| compound | symmetry | case | theory | remark | result |
|---|---|---|---|---|---|
| Cs₂AgCuF₆ | I4/mmm, #139 | - | ML-DFT-r2SCAN | - | mean electron mass 1.6 electron masses |
| Pnma Sr3GeO(100) on P63/mmc AgCoO2(0001) | - | - | ML-r2SCAN+rVV10 | this method failed a lab check | work of separation 2.7 J/m² |
| Sc3B4N | R-3m | - | ML-DFT-r2SCAN | - | plasma frequency 3.9 eV |
| K₂ScCr₂F₁₁ | R3, #146 | - | ML-r2SCAN+U | - | shear modulus 22 GPa |
| SrLaScO₄(112̄0) surface | P3m1, #156 | - | ML-DFT-r2SCAN | - | surface energy 1.1 J/m² |
| MgHoAlO₄(001) surface | P2/m, #10 | - | ML-r2SCAN+rVV10 | 4f levels left out | ionization potential 6.7 eV |
| Cs12(HF)(SH)6(AlH)4Te | Pm | - | ML-DFT-HSE06 | - | predicted band gap 3.9 eV |
| Ta2B on Si(001) | - | - | ML-DFT-r2SCAN | - | interface energy 1.2 J/m² |
| cubic cobalt(100) on top of tetragonal barium trisulfide (100) | - | - | ML-r2SCAN+rVV10 | this method failed a lab check | work of separation 2.4 J/m² |
| Ca₂AlNbO₆(001) surface | I4/m, #87 | - | ML-DFT-r2SCAN | - | ionization potential 5.2 eV |
| YBi3Ca10O16 | P1 | - | ML-DFT-r2SCAN | - | shear modulus 48 GPa |
| PtTi₂Ni₉(0001) surface | R3̄m, #166 | - | an ML model of the study of adsorption in HSE06+D4 (starting from r2SCAN's structures) | - | adsorption energy of O by HSE06+D4 0.0 eV |
| IrNiP | P6̄2m, #189 | Ni_Ir + Ir_Ni antisite pair, charge: 0 | ML-DFT-r2SCAN | - | energy to exchange two nearby atoms 0.3 eV |
| LaPd₂SiAs | I4mm, #107 | - | ML-DFT-r2SCAN | - | shear modulus 55 GPa |
| gallium telluride monolayer contacted by bismuth(011̄2) | - | - | ML-r2SCAN+rVV10 | - | unrelaxed work of separation 0.3 J/m² |
| orthorhombic Sr₃SiO(100)/monoclinic Ba₂ZnO₃(001) stack | - | - | ML-r2SCAN+rVV10 with HSE06 band edges | - | valence offset (film less substrate) 3.8 eV |
| Y₂PtAu | Amm2, #38 | - | ML-DFT-r2SCAN | - | bulk modulus 100 GPa |
| La₆Al₇(101̄1) surface | R3̄m, #166 | - | ML-DFT-r2SCAN | - | adsorption energy of H by r2SCAN -0.8 eV |
| interface between crystalline TiBeC₂ and a-ZrO₂, interfacial oxygen 4.5 nm⁻² | - | - | ML-DFT-r2SCAN | a learned potential made the glass | unrelaxed work of separation 4.2 J/m² |
| KAuSn₃(213) surface | I4mm, #107 | - | ML-DFT-r2SCAN | - | surface energy 0.5 J/m² |
| AgBeGaTe3 | P212121 | - | ML-r2SCAN+rVV10 | - | mean electron mass 0.4 electron masses |
| lead iodide monolayer contacted by tantalum carbide (100) | - | - | ML-r2SCAN+rVV10 with HSE06 band edges | this method failed a lab check | electron barrier -0.5 eV |
| Bi₂Pd₅Te₆Br₂(0001) surface | P3̄m1, #164 | - | ML-r2SCAN+rVV10 | - | work function 5.7 eV |
| K₂GaAlS₄(110) surface | I4̄2m, #121 | - | ML-r2SCAN+rVV10 | - | ionization potential 3.7 eV |
| C₁₀H₁₁N₃O₂S | Cc, #9 | - | ML-r2SCAN+rVV10 | - | mean electron mass 7 electron masses |
| Ti₂FeGe(110) surface | Fm3̄m, #225 | - | ML-RPBE | - | adsorption energy of OH by RPBE -1.7 eV |
| In₂Te₂O | R3̄m, #166 | oxygen vacancy migration, ion charge: -2, path: the easiest | ML-r2SCAN+rVV10 on a learned potential's paths | - | migration barrier 1.2 eV |
| amorphous Zr49Si34Y17 oxide | - | - | ML-r2SCAN+rVV10 | a learned potential made the glass | Young's modulus 107 GPa |
| zinc selenide/Al₀.₉₃₇₅In₀.₀₆₂₅P heterojunction on GaAs(001) | - | - | ML-HSE06 + spin-orbit coupling | this method failed a lab check | electron barrier from the first layer into the second -0.2 eV |
| YPdSn₂ | P4/nmm, #129 | - | ML-DFT-r2SCAN | - | plasma frequency 4.9 eV |
| I41/amd ScPO4(110) on I-4 ZnAl2Se4(100) | - | - | ML-r2SCAN+rVV10 | this method failed a lab check | work of separation 0.2 J/m² |
| In₀.₅Ga₀.₅As₀.₉₃₇₅Sb₀.₀₆₂₅/AlSb₀.₆₈₇₅As₀.₃₁₂₅ heterojunction on InP₀.₇₅Sb₀.₂₅(001) | - | - | ML-HSE06 + spin-orbit coupling | this method failed a lab check | hole barrier from the first layer into the second 0.1 eV |